ML-r²SCAN with hybrid band edges predicts that amorphous La0.9Hf0.1O0.94N0.4 on GaN (remark: a learned potential made the glass; this method failed a lab check) has a conduction band offset ΔE_c (positive if lower in GaN) of 0.73 eV.

ML-r²SCAN with HSE06 band edges predicts that a substitutional Si impurity at the Al site in cubic aluminum phosphide (AlP) (F-43m, no. 216) (in the growth limit that most favours this defect) (remark: further charges may be stable) has a defect formation energy at mid-gap of -0.11 eV.

ML-DFT (r2SCAN) predicts that monoclinic Co8GeSb2 (C2/m, no. 12) has an intraband plasma frequency of 3.48 eV.

ML-r²SCAN+rVV10 gives Si0.75Ge0.14Ba0.11Ox glass (remark: a learned potential made the glass) a ΔE_f of -2.84 eV per atom.

ML-DFT (r2SCAN) predicts that VRh deposited on aluminum phosphide (001) has an interfacial energy γ of 0.39 J/m^2.

ML-r²SCAN+rVV10 with HSE06 band edges gives a film of orthorhombic yttrium fluoride (010) on monoclinic niobium pentoxide (001) a valence band offset ΔE_v (positive if lower in Nb2O5) of -2.33 eV.

ML-DFT (r2SCAN) gives a (01-12) slab of rhombohedral lanthanum(III) telluride (La2Te3) (R-3c, no. 167) (from the bulk band edges) a valence band maximum below the vacuum level of 5.19 eV.

ML-DFT (r2SCAN) predicts that monoclinic V6Cr3CoRe2 (C2, no. 5) has a bulk modulus of 207 GPa.